# Approximate values from a learned model (not calculations)

compound	symmetry	case	theory	result
O$_5$W$_2$Zn	Cmmm	(110) facet	ML-RPBE	adsorption energy of H by RPBE -0.17 eV
CaAg2GeTe4	I222	(010) surface	an ML model of the study of adsorption in HSE06 (starting from r²SCAN+rVV10's structures)	adsorption energy of S by HSE06 0.40 eV
TiW	Cmmm	(151) facet	an ML model of the study of adsorption in HSE06+D4 (starting from r²SCAN's structures)	adsorption energy of Cl by HSE06+D4 -2.88 eV
GaSn$_2$V$_3$	P6/mmm	(20$\bar{2}$1) facet	ML-DFT (r2SCAN)	adsorption energy of H by r2SCAN -0.89 eV
As$_2$FeNi$_2$	Pmma	(001) facet	ML-DFT (r2SCAN)	adsorption energy of H by r2SCAN -0.33 eV
Ba$_3$Nb$_4$O$_{15}$Rh	P4/mbm	(301) facet	an ML model of the study of adsorption in HSE06 (starting from r²SCAN's structures)	adsorption energy of CO by HSE06 -1.37 eV
SnTa$_8$	R$\bar{3}$	(11$\bar{2}$6) facet	ML-RPBE	adsorption energy of CO by RPBE -2.64 eV
Lu5S2	C2/c	(33-1) surface	an ML model of the study of adsorption in HSE06+D4 (starting from r²SCAN's structures)	adsorption energy of S by HSE06+D4 -3.88 eV
AlFe$_5$Hf$_4$	P4/mmm	(112) facet	an ML model of the study of adsorption in HSE06+D4 (starting from r²SCAN's structures)	adsorption energy of S by HSE06+D4 -3.52 eV
Ru$_3$Ta$_7$	Im$\bar{3}$m	(111) facet	ML-DFT (r2SCAN)	adsorption energy of NH3 by r2SCAN -1.27 eV
BSTa$_2$	P6$_3$/mmc	(10$\bar{1}$0) facet	ML-RPBE	adsorption energy of S by RPBE -1.89 eV
AgAl$_3$Sb$_2$	R$\bar{3}$m	(02$\bar{2}$1) facet	an ML model of the study of adsorption in HSE06 (starting from r²SCAN's structures)	adsorption energy of OH by HSE06 -1.15 eV